Estimated by a model fitted to DFT

Q: What does estimated r2SCAN+rVV10 give for CuZn(110) on MgWO4(−111) (wolframite structure) (remark: this method failed a lab check: a work of adhesion's change between two substrates)?
A: The work of separation (WoS) is 0.74 J/m^2.

Task: estimate the estimated r2SCAN+rVV10 result for a Cu(110) [Fm-3m]/NiMnSb(111) [F-43m] junction.
Answer: work of interfacial separation 3.3 J/m^2

Task: estimate the estimated r2SCAN+rVV10 result for a NdZn(100) [Pm-3m]/Pd2Si(11-21) [P-62m] junction.
Answer: work of interfacial separation 2.76 J/m^2

Task: estimate the estimated r2SCAN+rVV10 result for an Au2O3(010) [Fdd2]/GeSe(001) [Pnma] junction.
Answer: work of interfacial separation 1.73 J/m^2

Q: What does estimated r2SCAN+rVV10 give for a CaCN2(01-12) [R-3m]/NdAlO3(10-14) [R-3c] junction?
A: The work of interfacial separation is 1.16 J/m^2.

Task: estimate the estimated r2SCAN+rVV10 result for a WC(10-11) [P-6m2]/YGe(001) [Cmcm] junction.
Answer: work of interfacial separation 2.77 J/m^2

Q: What does estimated r2SCAN+rVV10 give for a BaMoO3(100) [Pm-3m]/NbSe2(0001) [P6_3/mmc] junction?
A: The work of interfacial separation is 1.41 J/m^2.

Task: estimate the estimated r2SCAN+rVV10 result for a TaIr3(111) [Pm-3m]/TmMg(110) [Pm-3m] junction.
Answer: work of interfacial separation 3.95 J/m^2

Q: What does estimated r2SCAN+rVV10 give for Fd-3m YPt2(110) on P42/mnm MoO2(101)?
A: The work of interfacial separation is 2.49 J/m^2.

Q: What does estimated r2SCAN+rVV10 give for Fm-3m Ag(110) on Cmcm CaAg(001)?
A: The work of interfacial separation is 1.92 J/m^2.

Q: What does estimated r2SCAN+rVV10 give for a HfSi2(010) [Cmcm]/Hf3Te2(001) [I4/mmm] junction?
A: The work of interfacial separation is 1.56 J/m^2.

Task: estimate the estimated r2SCAN+rVV10 result for Pm-3m Sc3InN(110) on Fm-3m Ca(110).
Answer: work of interfacial separation 1.38 J/m^2